Rough figures, taken from calculations and perturbed at random.

If you need the band offset CBM(Al$_{0.125}$Ga$_{0.875}$As$_{0.625}$P$_{0.375}$) − CBM(Al$_{0.9375}$Ga$_{0.0625}$As$_{0.5}$P$_{0.5}$) for the Al$_{0.9375}$Ga$_{0.0625}$As$_{0.5}$P$_{0.5}$/Al$_{0.125}$Ga$_{0.875}$As$_{0.625}$P$_{0.375}$ heterojunction, coherently strained to (001)-oriented GaAs, approximate HSE06 + spin-orbit coupling gives 0.5 eV.
The approximate HSE06 + spin-orbit coupling prediction for the band offset CBM(GaAs$_{0.8125}$Sb$_{0.1875}$) − CBM(GaAs$_{0.875}$P$_{0.125}$) of the GaAs$_{0.875}$P$_{0.125}$/GaAs$_{0.8125}$Sb$_{0.1875}$ heterojunction, coherently strained to (001)-oriented GaAs is about 0.26 eV.
The table lists the approximate HSE06 + spin-orbit coupling band offset CBM(GaAs) − CBM(In$_{0.25}$Al$_{0.75}$As$_{0.5625}$P$_{0.4375}$) for In0.25Al0.75As0.5625P0.4375/GaAs on GaAs(001) as about -0.09 eV.
We consider In0.75Ga0.25As0.375P0.625/InP on InP(001), for which the approximate HSE06 + spin-orbit coupling band offset CBM(InP) − CBM(In$_{0.75}$Ga$_{0.25}$As$_{0.375}$P$_{0.625}$) is about 0.17 eV.
